At the ML-r²SCAN level, FeGa24Mg6Pd (#139) shows a R at λ = 550 nm of 76.6 %.
At the ML-r²SCAN level, AuLa2Ni2 (#71) shows a R at λ = 550 nm of 55.2 %.
At the ML-r²SCAN level, Cu7MnZn4 (#2) shows a R at λ = 550 nm of 63.7 %.
At the ML-r²SCAN level, Au2MgZn (#166) shows a R at λ = 550 nm of 76.9 %.
According to ML-r²SCAN, Be10Mn15Rh2Ti3 (#164) has a R at λ = 550 nm of 54.1 %.
At the ML-r²SCAN level, HfPd3Sr4 (#25) shows a R at λ = 550 nm of 47.7 %.
According to ML-r²SCAN, NiMg4Au3 (I4/mmm) has a R at λ = 550 nm of 78.0 %.
According to ML-r²SCAN, RhYZn3 (#11) has a R at λ = 550 nm of 56.4 %.
According to ML-r²SCAN, AuC2Mo4Si (#187) has a R at λ = 550 nm of 54.5 %.
At the ML-r²SCAN level, CeZn7 (#166) shows a R at λ = 550 nm of 60.5 %.
According to ML-r²SCAN, BIn2Si2 (#127) has a R at λ = 550 nm of 70.2 %.
At the ML-r²SCAN level, AlDyGa3Mg6Pt4 (#148) shows a R at λ = 550 nm of 56.3 %.
According to ML-r²SCAN, Pd29Si18Sr6Y16 (#174) has a R at λ = 550 nm of 48.4 %.
At the ML-r²SCAN level, Co4InMg (#216) shows a R at λ = 550 nm of 61.6 %.
According to ML-r²SCAN, CuIrPt (#129) has a R at λ = 550 nm of 72.6 %.
At the ML-r²SCAN level, Ag3InLa2Zn4 (#115) shows a R at λ = 550 nm of 58.8 %.
At the ML-r²SCAN level, Ag9Ba3Zn2 (#71) shows a R at λ = 550 nm of 65.1 %.
According to ML-r²SCAN, Li4Mg6Sc2Zn5Ni6 (P4/m) has a R at λ = 550 nm of 58.7 %.
At the ML-r2SCAN+rVV10 level, CuGeSbSe (#160) shows a R at λ = 550 nm of 35.8 %.
According to ML-r²SCAN, Au4Pd (#87) has a R at λ = 550 nm of 56.2 %.
According to ML-r²SCAN, Al3GaNiSr (#63) has a R at λ = 550 nm of 57.6 %.
According to ML-r²SCAN, Ga6ZrPd5 (Immm) has a R at λ = 550 nm of 58.8 %.
According to ML-r²SCAN, Au4SnY2Zn (#81) has a R at λ = 550 nm of 61.9 %.
At the ML-r²SCAN level, Au4BaLa (#123) shows a R at λ = 550 nm of 47.7 %.
At the ML-r²SCAN level, In4MgSr2Zn3 (#115) shows a R at λ = 550 nm of 56.0 %.
According to ML-r²SCAN, Ca3Rh2 (#148) has a R at λ = 550 nm of 47.6 %.
At the ML-r²SCAN level, Au2Co3GaMg3Pa (#164) shows a R at λ = 550 nm of 57.8 %.
At the ML-r²SCAN level, Al3Co3Ga8Hf3Pd8 (#38) shows a R at λ = 550 nm of 52.0 %.
According to ML-r²SCAN, CoIrRu2 (#225) has a R at λ = 550 nm of 75.3 %.
At the ML-r²SCAN level, Co4Cu10La6Y5Zn3 (#123) shows a R at λ = 550 nm of 56.3 %.
According to ML-r²SCAN, Pt2RhSc (#123) has a R at λ = 550 nm of 51.0 %.
According to ML-r²SCAN, BGeSm (#62) has a R at λ = 550 nm of 44.9 %.